Machine-learning estimates, not calculations

compound  theory  remark  W_sep [J/m2]
hexagonal Hf3Al3C5(0001) on top of tetragonal Ta2Ni(110)  ML-predicted r2SCAN+rVV10  -  3.86
AuCu3-type TmIn3(110) on top of cubic SiC2N4(110)  ML-predicted r2SCAN+rVV10  this method failed a lab check: work of separation  1.27
rock-salt InTe(111) on top of cubic TaIr3(100)  ML-predicted r2SCAN+rVV10  -  2.53
cubic ScAl3(110) on top of orthorhombic P2O5(100)  ML-predicted r2SCAN+rVV10  this method failed a lab check: work of separation  0.6